Estimates, from a fitted model

ML-estimated bandgap [eV]:
SrSnP$_{2}$S$_{8}$ 2.60
Ca$_{0.1}$Ba$_{0.9}$NaB$_{5}$O$_{9}$ 4.53
Li$_{2}$In$_{1.5}$Al$_{0.5}$GeSe$_{6}$ 2.46
Bi$_{2}$Se$_{2}$S 0.40
BBr$_{4}$ 3.67
Zn$_{3}$Tl$_{2}$O$_{4}$ 2.47
VAgCs$_{2}$Se$_{4}$ 1.41
CsScSe$_{2}$S$_{0.01}$O$_{5.99}$ 5.14
AlSbSe$_{3}$S$_{9}$ 1.96
Mg$_{3}$Si$_{6}$Ga$_{2}$O$_{18}$ 7.86
Ni0.94Ag0.06Se1.88 0.30
SbPSe$_{4}$ 1.63
CsO$_{3}$Sb (Amm2) 3.87
Ag$_{2}$Hg$_{0.4}$Ba$_{0.6}$I$_{4}$ 2.53
Ga$_{0.37}$In$_{1.63}$Se$_{3}$ 1.96
Ag$_{8}$SiSe$_{6}$ 1.09
GdSbO4 4.31
HgSbTe$_{2}$ 0.49
ScSmS$_{3}$ 1.98
Ga$_{3}$Br$_{8}$ 4.36
Ho$_{2}$Se$_{3}$ (holmium(III) selenide) 2.01
FeBa$_{2}$SbO$_{6}$ 2.13
Ca3MnMg0.01Ni0.99O6 2.11
Te1.9CuISe0.1 1.10